Machine-learning estimates, not calculations

ML-estimated DFT-HSE06 gives $\mathrm{S_{C}}$-$\mathrm{Be_{i}}$ in 4H-silicon carbide a binding energy (positive if they attract) (S_C(0) + Be_i(0) → S_C–Be_i(0)) of 0.77 eV.